The following values are all machine-learning estimates of the named functional's results, rather than calculations or measurements. Some random noise has been added.

Result for the Y_Ge substitutional defect and Re occupying one Ge site in adjacent positions in the SiGe, ordered as zinc blende (the real alloy is random) lattice, ML-HSE06 level, pair binding strength (energy by which the neutral pair lies below its separate neutral constituents): about 1.04 eV.
ML-HSE06 puts the pairing energy (isolated neutral defects minus neutral pair, positive if bound) for the Y_Si substitutional defect and one N atom in place of a host Si atom on neighbouring sites in silicon at 3.2 eV.
At the ML-r2SCAN level, the interfacial segregation energy for an extra Pd atom between lattice sites at the plane of contact between TaB2 (AlB2 type) and SiGe(110) (remark: an idealized interface) is -1.53 eV.
Next is Sr-ended SrHfO3(101) (orthorhombic perovskite structure) covered first with 3.8e14 atoms/cm² of Mg and then with Ce(111) (remark: this method failed a lab check: a work of adhesion's change between two substrates), where ML-r2SCAN+rVV10 puts the interfacial work of separation at 1.5 J/m2.
The ML-r2SCAN functional places the best-site segregation energy for the ZrGe2 (C49)/Si(001) heterointerface hosting a single Mn interstitial (remark: an idealized interface) at -2.0 eV.
For a pair of adjacent defects in SiGe, ordered as zinc blende (the real alloy is random) comprising F at a site normally held by Si and an extra W atom between lattice sites, the ML-HSE06 association energy (energy released on pairing, with all species neutral) is 2.52 eV.
The ML-HSE06 data give the neutral binding energy (referenced to the two isolated neutral defects, positive if pairing is favoured) for Te substituting for Si with Zr substituting for Si as its nearest neighbour in silicon as about 1.9 eV.
Result for a complex of one vacancy and one Zn and three Se on adjoining lattice sites in Si (Fd-3m), ML-HSE06 level, total binding energy (neutral cluster relative to all its separate neutral parts, positive if bound): about 10.00 eV.
We consider a defect pair in La2O3 (P-3m1) with Mo at an interstitial site next to Ti at an interstitial site, for which the ML-HSE06 neutral-state binding energy is 1.36 eV.
If you need the binding energy (energy released when two neutral defects form a neutral pair) for the Zr_i defect paired with Co at an interstitial site at nearest-neighbour distance in germanium, ML-HSE06 gives 1.62 eV.
[ML-r2SCAN] The interfacial segregation energy for a single N atom replacing Si at the interface that SiGe(001) forms with NiSb (remark: an idealized interface) is about -0.96 eV.
For an overlayer of Cu3Au(111) on VB(101) (CrB structure) with C impurities at 3.0e14 cm⁻² at the buried interface (remark: this method has passed no lab check, and failed one on pairs that react), the relaxed film-substrate work of separation at the ML-r2SCAN+rVV10 level of theory is about 2.8 J/m².
ML-HSE06 predicts the neutral complex binding energy for a pair of adjacent defects in zinc-blende ZnS comprising Se occupying one S site and substitutional Cl on the S site to be 0.6 eV.
ML-r2SCAN segregation energy (energy change on moving the dopant from inside the semiconductor to its most stable interface site) for substitutional Be on the Ge site at the interface that Ge(111) forms with TiSi (remark: an idealized interface): about -1.2 eV.
For a system consisting of the Te3BeV cluster in Si (remark: all defects neutral), the ML-HSE06 cumulative binding energy is about 10.1 eV.
Estimated complex binding energy (sum of the two neutral formation energies minus that of the neutral pair) for S on the Si sublattice directly beside a single F atom replacing Si in SiGe, ordered as zinc blende (the real alloy is random) (ML-HSE06): 1.40 eV.
